A fitted model's guesses for materials that may not exist:

Within ML-r2SCAN, CaRuAl4 (space group Pmma) is found to have a bulk modulus of 77 GPa.

La3Pd8Ag (space group R3m) was studied in ML-r2SCAN, where its bulk modulus equals 117 GPa.